Surrogate-model predictions

At the estimated r²SCAN+rVV10 level, the cubic TmIn3(110)/cubic Ir(111) interface shows an interfacial work of separation of 3.47 J/m².

According to estimated r²SCAN+rVV10, P63/mmc BaAgP(0001) on Pmmm KAuO2(001) has an interfacial work of separation of 0.13 J/m².

According to estimated r²SCAN+rVV10, the hexagonal LaCu2(10-11)/rhombohedral RbHoSe2(0001) interface (remark: this method failed a lab check: work of separation) has an interfacial work of separation of 0.35 J/m².

At the estimated r²SCAN+rVV10 level, the Li(110)/HfGeO4(112) interface (remark: this method failed a lab check: a work of adhesion's change between two substrates) shows an interfacial work of separation of 2.69 J/m².

At the estimated r²SCAN+rVV10 level, the hexagonal CdS(11-20)/cubic Ag2O(110) interface shows an interfacial work of separation of 1.05 J/m².

According to estimated r²SCAN+rVV10, the hexagonal K3Sb(0001)/cubic HfO2(111) interface has an interfacial work of separation of 0.51 J/m².

At the estimated r²SCAN+rVV10 level, the hexagonal Nb2AlC(0001)/rhombohedral PdCoO2(01-15) interface shows an interfacial work of separation of 4.36 J/m².

According to estimated r²SCAN+rVV10, the cubic Pd3Sn(110)/orthorhombic NiGe(001) interface has an interfacial work of separation of 3.22 J/m².

According to estimated r²SCAN+rVV10, the Cd(0001)/Li2O(110) interface (remark: this method failed a lab check: a work of adhesion's change between two substrates) has an interfacial work of separation of 0.74 J/m².

According to estimated r²SCAN+rVV10, the tetragonal InBi(102)/rhombohedral MoS2(0001) interface (remark: this method failed a lab check: work of separation) has an interfacial work of separation of 0.27 J/m².

At the estimated r²SCAN+rVV10 level, the W(100) (Pm-3n)/tetragonal BaSe3(001) interface (remark: this method failed a lab check: work of separation) shows an interfacial work of separation of 3.05 J/m².

According to estimated r²SCAN+rVV10, the orthorhombic Cr3C2(001)/rhombohedral CaSnO3(10-14) interface (remark: this method failed a lab check: work of separation) has an interfacial work of separation of 2.87 J/m².